{"formula": "SrAuIn2Ga", "sg": "Pmn21", "xc": "ML-DFT (r2SCAN)", "DFT+SOC formation energy [eV per atom]": -0.54}